Machine-learning estimates, not calculations

wurtzite GaN, In on the Ga sublattice adjacent to a vacant Ga site by ML-HSE06 (remark: shallow levels aren't counted) → transition level above valence band (-2/-3) 2.25 eV
α-Al2O3, manganese in place of one aluminum atom paired with zinc on the aluminum site by ML-estimated HSE06 (remark: shallow levels aren't counted) → transition level for +2/+1 relative to the VBM 0.39 eV
polar orthorhombic HfO2, nearest-neighbor pair of Si in place of one Hf atom and C at a Hf site by ML-predicted HSE06 (remark: shallow levels aren't counted) → position of the 0/-2 level above the VBM 4.31 eV
Hf0.5Zr0.5O2 in hafnia's polar orthorhombic form, with Hf and Zr in alternate (001) planes, complex of Fe at a Zr site and an extra, interstitial Co atom by ML-predicted HSE06 (remark: shallow levels aren't counted) → +3/+2 level, VBM-referenced 1 eV
4H-SiC (P63mc), Mg_Si-Co_i complex by ML-predicted HSE06 (remark: shallow levels aren't counted) → (0/-1) level measured from the valence band maximum 1.59 eV
monoclinic ZrO2, substitutional Mo on the Zr sublattice next to substitutional Ta on the Zr sublattice by ML-estimated HSE06 (remark: shallow levels aren't counted) → +2/+1 charge-state transition energy above the VBM 3.08 eV